Approximate values: calculated results with some random noise added.

Turning to an interstitial lithium atom complexed with a lithium substitutional on gallium (Li_i–Li_Ga) in gallium(III) nitride, the approximate hybrid DFT (HSE06) binding energy of the complex (> 0 is attractive) for neutral defects amounts to about 3.7 eV.
Result for C on O's site next to a vacancy of O in α-Al2O3 (R-3c), approximate hybrid DFT (HSE06) level, binding energy of the complex (> 0 is attractive) for neutral defects: about 1.76 eV.
The approximate hybrid DFT (HSE06) functional places the binding energy of the complex (> 0 is attractive) for neutral defects for Li on Zn's site next to N on Se's site in zinc-blende ZnSe (F-43m) at 0.7 eV.
Within the approximate hybrid DFT (HSE06) approximation, the binding energy of the complex (> 0 is attractive) for neutral defects for a zirconium substitutional on silicon complexed with a magnesium substitutional on silicon (Zr_Si–Mg_Si) in quartz (silicon dioxide) (P3_221, trigonal) (remark: Mg_Si–Zr_Si(0) has rearranged away from the named sites; the host may rearrange around Mg_Si–Zr_Si(0); the host may rearrange around Mg_Si(0)) takes the value about 2.68 eV.
In approximate hybrid DFT (HSE06), the binding energy of the complex (> 0 is attractive) for neutral defects associated with a sulfur substitutional on nitrogen complexed with an arsenic substitutional on nitrogen (S_N–As_N) in gallium(III) nitride is about -0.09 eV.
The approximate hybrid DFT (HSE06) result for the binding energy of the complex (> 0 is attractive) for neutral defects of a gallium substitutional on aluminum complexed with a carbon substitutional on oxygen (Ga_Al–C_O) in corundum (aluminum oxide) is about 0.3 eV.
We consider a magnesium substitutional on indium complexed with a cadmium substitutional on indium (Mg_In–Cd_In) in indium(III) phosphide (remark: the host may rearrange around Cd_In–Mg_In(0)), for which the approximate hybrid DFT (HSE06) binding energy of the complex (> 0 is attractive) for neutral defects is about 0.03 eV.
This section concerns an interstitial copper atom complexed with a nitrogen substitutional on oxygen (Cu_i–N_O) in corundum (aluminum oxide), whose binding energy of the complex (> 0 is attractive) for neutral defects in approximate hybrid DFT (HSE06) is about 5.5 eV.
